According to ML-r2SCAN, a dilute Si dopant in Zr (P6_3/mmc) has an enthalpy of solution from the pure element of -0.98 eV.
According to ML-r2SCAN, a dilute P solute in Al (Fm-3m) has an enthalpy of solution from the pure element of 0.69 eV.
At the ML-r2SCAN level, a dilute Pd dopant in V (P6_3/mmc) shows an enthalpy of solution from the pure element of -0.73 eV.
At the ML-r2SCAN level, a dilute Zr solute in Ru (P63/mmc) shows an enthalpy of solution from the pure element of -0.27 eV.